Predictions of a model fitted to DFT for possibly hypothetical materials (not first-principles results):

formula	method	remark	electron barrier height [eV]
InGaAs2 covered by amorphous Sc0.9Ho0.1O1.29N0.14	ML-r²SCAN with hybrid band edges	a learned potential made the glass; this method failed a lab check; 4f levels left out	2.60
4H-SiC covered by amorphous Ti0.8Tb0.2O1.9	ML-r²SCAN with hybrid band edges	a learned potential made the glass; this method failed a lab check; 4f levels left out	-0.39
GaN covered by amorphous Si0.7Al0.3O1.85	ML-r²SCAN with hybrid band edges	a learned potential made the glass; this method failed a lab check	3.93
amorphous Sc0.7P0.3O1.1N0.47 on GaN	ML-r²SCAN with hybrid band edges	a learned potential made the glass; this method failed a lab check	2.08
amorphous Dy0.6Si0.4O1.7 on GaN	ML-r²SCAN with hybrid band edges	a learned potential made the glass; this method failed a lab check; 4f levels left out	2.51
amorphous BTmO3 on 4H-SiC	ML-r²SCAN with hybrid band edges	a learned potential made the glass; this method failed a lab check; 4f levels left out	1.42
ML MoS2 covered by amorphous Nb2Ti2O9	ML-r²SCAN with hybrid band edges	a learned potential made the glass; this method failed a lab check	0.43
4H-SiC covered by amorphous Si0.7Al0.3N1.23	ML-r²SCAN with hybrid band edges	a learned potential made the glass; this method failed a lab check	1.11